The following values are all machine-learning estimates of the named functional's results, rather than calculations or measurements. Some random noise has been added.

Here the relaxed film-substrate work of separation for an overlayer of Rh(001) on scheelite-type BaWO4(001) with a sheet density of 4.8e14 C atoms per cm² at the buried interface (remark: this method failed a lab check: a work of adhesion's change between two substrates) is given by ML-r2SCAN+rVV10 as 0.7 J/m2.
Turning to the nearest-neighbour configuration of W substituting for Ge and one Ti atom in an interstitial position in germanium, the ML-HSE06 neutral-pair binding energy (positive when the pair is more stable than its separate neutral parts) amounts to 2.25 eV.
For Pt(111) on Ga-ended Ti2GaC(0001) (211 MAX structure) with 7.0e14 O atoms per square centimetre between them (remark: this method has passed no lab check, and failed one on pairs that react), the film-substrate work of separation (including relaxation, with the impurity remaining on the surface where it is more stable) at the ML-r2SCAN+rVV10 level of theory is 3.81 J/m2.
Checked the ML-HSE06 defect-pair binding energy for a defect pair in germanium with the Te_Ge substitutional defect next to Pd on the Ge sublattice (remark: all defects neutral) and got 2.1 eV.
Density functional theory with ML-r2SCAN+rVV10 puts the relaxed interfacial work of separation for an interface holding 4.9e14 B atoms per square centimetre between Cu(001) and rock salt-type TaN(110) (remark: this method has passed no lab check, and failed one on pairs that react) at about 4.0 J/m2.
Note on WS2 (P63/mmc) containing a single Mn interstitial and Ni at an interstitial site as nearest neighbours: defect-pair binding energy (all species neutral, positive for attraction) with ML-HSE06 is about 0.9 eV.
For a system consisting of Mn at an interstitial site directly beside S substituting for O in quartz-type GeO2, the ML-HSE06 binding energy (drop in energy from two distant neutral defects to one neutral pair) is -0.4 eV.
Next is the Mo(110)/Co-ended CoSi(111) (FeSi structure) junction incorporating Cr at a coverage of 3/4 ML (remark: not checked against measurements), where ML-r2SCAN puts the relaxed work of separation (impurity left on the energetically preferred surface) at 4.0 J/m2.
Method: ML-r2SCAN; property: relaxed interfacial work of separation; structure: the Pd(111)/ZrO2(111) (baddeleyite structure) stack with 7.1 atoms of N per square nanometre between the layers (remark: not checked against measurements); value: 0.0 J/m2.
In ML-HSE06, the binding energy (separated minus paired, all defects neutral) associated with the first-neighbour pair formed by Ru on the W sublattice and one H atom in place of a host Se atom in bulk 2H-WSe2 is 1.2 eV.
In the case of a layer of Al(001) on a substrate of ζ-Fe2N-type Mo2C(110) with an amount of N equivalent to 0.75 ML sandwiched between them (remark: not checked against measurements), the work of separation from ML-r2SCAN is 2.5 J/m².
Estimated binding energy (separated minus paired, all defects neutral) for a complex of the Li_Ge substitutional defect and vanadium on a host lattice site at nearest-neighbour separation in Ge (Fd-3m) (ML-HSE06): about 2.1 eV.
Here the pair dissociation energy (energy needed to split the neutral pair into isolated neutral defects) for the first-neighbour pair formed by substitutional B on the Hf site and the Pd_i defect in monoclinic HfO2 is given by ML-HSE06 as about 5.69 eV.
